Machine-learning estimates, not calculations

Calculations on migration of the As(O)–V(O) pair in polar orthorhombic HfO2 (triply positive) with estimated r²SCAN yield a migration barrier of 1.89 eV.
With surrogate HSE06, we obtain for Te on Si's site next to a vacancy of C in 4H-SiC [P63mc] (remark: shallow levels aren't counted) a transition level above valence band (+4/+2) of 0.19 eV.